compound & theory & remark & result \\
\hline
Zn0.6875Cd0.3125Se–In0.375Al0.625P heterointerface on GaAs(001) & ML-HSE06 + spin-orbit coupling & this method failed a lab check & VBM of Zn0.6875Cd0.3125Se relative to In0.375Al0.625P -0.04 eV \\
MgS0.875Te0.125/Ge on GaAs(001) & ML-HSE06 + spin-orbit coupling & this method failed a lab check & VBM of MgS0.875Te0.125 relative to Ge -2.10 eV \\
In0.5Al0.25Ga0.25P/In0.0625Al0.9375As on GaAs(001) & ML-HSE06 + spin-orbit coupling & this method failed a lab check & VBM of In0.5Al0.25Ga0.25P relative to In0.0625Al0.9375As -0.15 eV \\
In0.875Al0.125P0.9375Sb0.0625–CdS0.3125Se0.6875 heterointerface on InP(001) & ML-HSE06 + spin-orbit coupling & this method failed a lab check & VBM of In0.875Al0.125P0.9375Sb0.0625 relative to CdS0.3125Se0.6875 0.54 eV \\
Cd0.9375Mg0.0625S–In0.5Ga0.5As heterointerface on InP(001) & ML-HSE06 + spin-orbit coupling & this method failed a lab check & VBM of Cd0.9375Mg0.0625S relative to In0.5Ga0.5As -1.41 eV \\
GaAs0.625Sb0.375–In0.6875Al0.0625Ga0.25As heterointerface on GaAs(001) & ML-HSE06 + spin-orbit coupling & this method failed a lab check & VBM of GaAs0.625Sb0.375 relative to In0.6875Al0.0625Ga0.25As 0.33 eV \\
In0.4375Ga0.5625As–Si0.4375Ge0.5625 heterointerface on AlSb(110) & ML-HSE06 + spin-orbit coupling & this method failed a lab check & VBM of In0.4375Ga0.5625As relative to Si0.4375Ge0.5625 -0.33 eV \\
In0.25Al0.0625Ga0.6875Sb–aluminum antimonide heterointerface on GaSb(001) & ML-HSE06 + spin-orbit coupling & this method failed a lab check & VBM of In0.25Al0.0625Ga0.6875Sb relative to AlSb 0.50 eV \\